Rough figures, taken from calculations and perturbed at random

approximate hybrid DFT (HSE06) run on GaN, nitrogen interstitial finished: transition level above valence band (+2/+1) = 0.32 eV
approximate hybrid DFT (HSE06) run on 4H-SiC, boron–oxygen complex (B(Si)–Oᵢ) (remark: B_Si–O_i(+1) can rearrange into a lower defect; B_Si–O_i can rearrange into a lower defect) finished: transition level above valence band (+1/0) = 0.77 eV